Machine-learning estimates, not calculations

We ran ML-predicted r2SCAN+rVV10 on aluminum fluoride (10-14) on Th3Sb4(110) and found that its interfacial work of separation is 1.23 J/m².

When SmRh(100) on Ca4As2O(001) is calculated with ML-predicted r2SCAN+rVV10 (remark: this method failed a lab check: work of separation), the interfacial work of separation is 1.81 J/m².